Surrogate-model predictions

| compound | theory | remark | interface separation energy [J m⁻²] |
|---|---|---|---|
| Pm-3n Nb3Sn(100) covered by Im-3m Cs(100) | ML-estimated r2SCAN+rVV10 | - | 0.84 |
| Pm-3m ThRh3(100) covered by Pm-3m CoAl(100) | ML-estimated r2SCAN+rVV10 | - | 6.49 |
| Pm-3m ScPt(110) covered by P4/mcc TaTe4(100) | ML-estimated r2SCAN+rVV10 | - | 1.22 |
| Pnnm NiSb2(010) covered by Fm-3m Pt(100) | ML-estimated r2SCAN+rVV10 | - | 2.92 |
| P4_2/mnm MgSb2O6(100) covered by Cmcm VB(010) | ML-estimated r2SCAN+rVV10 | this method failed a lab check: work of separation | 3.98 |
| R-3m SrCN2(01-12) covered by Pm-3m Ni3Si(110) | ML-estimated r2SCAN+rVV10 | this method failed a lab check: work of separation | 1.22 |
| Pm-3m Cu3Au(111) covered by P4/mmm CuAu(110) | ML-estimated r2SCAN+rVV10 | - | 2.88 |
| Fm-3m Rh(111) covered by Pm-3m Pd3Sn(110) | ML-estimated r2SCAN+rVV10 | - | 3.37 |
| Pmmn Cu3Al(100) on Fm-3m VH2(111) | ML-estimated r2SCAN+rVV10 | - | 2.21 |
| Cmce CoGe2(111) covered by P6_3/mcm Zr5Ge3(10-10) | ML-estimated r2SCAN+rVV10 | - | 3.23 |
| Pm-3m SrHg(110) covered by P6_3/mmc Ti2AlN(0001) | ML-estimated r2SCAN+rVV10 | - | 2.34 |
| Fm-3m MgO(100) covered by Pnma K2SO4(100) | ML-estimated r2SCAN+rVV10 | - | 0.39 |
| Fd-3m Bi2Ru2O7(111) covered by Im-3m K(111) | ML-estimated r2SCAN+rVV10 | - | 1.79 |
| Cmcm FeAl6(100) on Fm-3m PtIn2(110) | ML-estimated r2SCAN+rVV10 | - | 2.05 |
| P2_13 RuGe(110) covered by Pca2_1 ZrO2(100) | ML-estimated r2SCAN+rVV10 | - | 0.93 |
| I-42d ZnSnSb2(110) covered by Pm-3m Sr3BiN(110) | ML-estimated r2SCAN+rVV10 | - | 0.89 |